Formula & Space group & System & Functional & Remark & Result \\
\hline
Na4FeMo4Se15 & #12 & at 300 K & ML-r2SCAN+U & - & lattice thermal conductivity κ_pure of isotopically pure material 0.8 W/(m·K) \\
interface between GaO0.33N0.78 and gallium nitride & - & - & ML-r2SCAN with hybrid band edges & a learned potential made the glass; this method failed a lab check & CBO (Ga1O0.33N0.78 relative to GaN) 0.0 eV \\
Ba2PtGaCd6 & #225 & - & ML-r2SCAN & - & estimated bandgap 0.0 eV \\
SrIn2S4 & Fddd & Ni on In's site & ML-HSE06 & further charges may be stable & acceptor ionization energy (−/0) 0.9 eV \\
amorphous Y40Ni30Al30 oxynitride with 26% N & - & - & ML-r2SCAN+rVV10 & a learned potential made the glass & Young's modulus 117 GPa \\
Nb2Pt9Pb3W6 & #119 & (110) facet & ML-r2SCAN & - & DFT-r2SCAN adsorption energy of atomic hydrogen -0.8 eV \\
LaAu2In4 & #70 & (013) facet & ML-r2SCAN & - & electron work function 3.9 eV \\
Fm-3m BaO(100) on Pbca HfO2(010) & - & - & ML-r2SCAN+rVV10 & this method failed a lab check & ideal work of separation 1.8 J/m² \\
LaCeTe3 & #62 & lanthanum vacancy (V(La)) diffusion, ion charge: 3, path: the easiest & ML-r2SCAN+U on a learned potential's paths & - & migration energy barrier 1.7 eV \\
amorphous Zn41Ga39Ti20 oxide & - & - & ML-r2SCAN+rVV10 & a learned potential made the glass & energy of formation from the elements -2.2 eV per atom \\
amorphous SiO2/HfO2 with an oxide layer of 75% P and 25% Eu & - & - & ML-r2SCAN & a learned potential made the glass; this method failed a lab check; the HfO2 is largely crystalline & ΔVth -0.47 V \\
Ti3O3N2 & Cmcm & - & ML-HSE06 & - & electronic dielectric constant 6.9 \\
TiNi6AsPt8 & Imm2 & (010) surface & ML-r2SCAN & - & electron work function 5.1 eV \\
Ti2Rh2In & #127 & (201) facet & ML-r2SCAN & - & electron work function 4.2 eV \\
copper aluminum oxide (01-12) [R-3m] on potassium iodide (110) [Fm-3m], coincidence cell 4 & - & - & ML-r2SCAN+rVV10 with HSE06 band edges & - & VBO (CuAlO2 − KI) 0.7 eV \\
Cu2MgPbS4 & I-42m & Cu on Mg's site, in the growth that favours it most & ML-r2SCAN+rVV10 with HSE06 band edges & further charges may be stable & midgap formation energy 0.2 eV \\